Estimates for ideal, clean interfaces

According to estimated r2SCAN+rVV10, Fdd2 Ag2O3(010) on Fm-3m Li2Se(110) has a separation work of 2.1 J/m².

At the estimated r2SCAN+rVV10 level, Fm-3m ZrN (100) on an I4/mcm Hf2Si (001) substrate shows a separation work of 3.3 J/m².

At the estimated r2SCAN+rVV10 level, Cmcm HfSi2 (001) on a P6_3/mmc Ti3Al (10-10) substrate shows a separation work of 4 J/m².

At the estimated r2SCAN+rVV10 level, Cmcm NiB (010) on a Fm-3m LaSe (100) substrate shows a separation work of 1.9 J/m².

According to estimated r2SCAN+rVV10, P63/mmc NiSb(10-11) on I-42d MgSiAs2(101) (remark: this method failed a lab check: work of separation) has a separation work of 1.6 J/m².

At the estimated r2SCAN+rVV10 level, I4/mmm Pt2Si (100) on a Fm-3m Ir (100) substrate shows a separation work of 4.2 J/m².

According to estimated r2SCAN+rVV10, Pm-3m PdCu3 (110) on a Pm-3m HoMg (100) substrate has a separation work of 3.4 J/m².

At the estimated r2SCAN+rVV10 level, Pm-3m BaNbO3(100) on P4/mmm Ba2Nb5O9(001) shows a separation work of 2.9 J/m².

At the estimated r2SCAN+rVV10 level, P63/mmc TiSe(10-10) on Pnma Pd3B(010) shows a separation work of 1.9 J/m².

At the estimated r2SCAN+rVV10 level, Fm-3m LaSe (100) on a Pnma YF3 (010) substrate (remark: this method failed a lab check: work of separation) shows a separation work of 0.7 J/m².

According to estimated r2SCAN+rVV10, P63/mmc Ti3SiC2(0001) on Pnma BaCO3(001) (remark: this method failed a lab check: work of separation) has a separation work of 1 J/m².

At the estimated r2SCAN+rVV10 level, Fm-3m Co (111) on an I4/m Zr5Te4 (100) substrate shows a separation work of 1.9 J/m².

According to estimated r2SCAN+rVV10, I4_1/amd Sn (110) on a P-3m1 HfS2 (0001) substrate (remark: this method failed a lab check: work of separation) has a separation work of 0.4 J/m².

According to estimated r2SCAN+rVV10, P63/mmc V2AlC(0001) on I4/mmm Ca4Bi2O(001) (remark: this method failed a lab check: work of separation) has a separation work of 1.6 J/m².

At the estimated r2SCAN+rVV10 level, I4/mmm TaNi2 (110) on a P-62m TaN (10-10) substrate shows a separation work of 4.1 J/m².

At the estimated r2SCAN+rVV10 level, Pbcn V2C (110) on a Cmc2_1 BaMgF4 (010) substrate (remark: this method failed a lab check: work of separation) shows a separation work of 1.2 J/m².